Estimates for ideal, clean interfaces

orthorhombic ScGe<sub>2</sub> (010) on top of orthorhombic SiS<sub>2</sub> (010) | estimated r2SCAN+rVV10 (remark: this method failed a lab check: work of separation) | work of separation (WoS) 0.73 J/m^2
rock-salt ErAs (100) on top of cubic Li<sub>3</sub>Sb (100) | estimated r2SCAN+rVV10 (remark: this method failed a lab check: work of separation) | work of separation (WoS) 0.91 J/m^2